Machine-learning estimates, not calculations

m-HfO2, Mn_i-O_i associate by surrogate hybrid DFT (HSE06) => binding energy (positive if they attract) (Mn_i(0) + O_i(-2) → Mn_i–O_i(-2)) 0.33 eV